These calculated values have been blurred a little, so none is exact

approximate HSE06 run on wurtzite GaN, C_N-In_Ga pair finished: binding energy for all-neutral constituents = 0.39 eV
approximate HSE06 run on 4H-SiC in P63mc, single B atom replacing Si and one Cl atom in place of a host C atom on neighbouring sites finished: ε(+2/+1) referenced to the valence band edge = 2.32 eV
approximate HSE06 run on c-Si, nearest-neighbor pair of a Si_i interstitial and Sb in place of one Si atom finished: charge-neutral pair binding energy = 0.22 eV
approximate HSE06 run on w-AlN, O on the N site paired with a Ti atom occupying an Al site finished: complex binding energy for total charge 0 = 0.98 eV